Surrogate-model predictions

* polar orthorhombic HfO2, diffusing In interstitials carrying total charge +3: ML-predicted r2SCAN migration barrier 2.06 eV